Estimates for ideal, clean interfaces

Cmcm CaAg(010) on Fm-3m Co2MnSi(211) by surrogate r2SCAN+rVV10 => ideal work of separation 2.49 J m⁻²
TmTl(110) [Pm-3m]/Pd3B(001) [Pnma] junction by surrogate r2SCAN+rVV10 => ideal work of separation 3.13 J m⁻²
Pm-3m Sc3InN(100) on P3121 IrGe4(10-11) by surrogate r2SCAN+rVV10 => ideal work of separation 2.65 J m⁻²
R-3m RbNdSe2(10-14) on Pm-3m CsBr(110) by surrogate r2SCAN+rVV10 => ideal work of separation 0.36 J m⁻²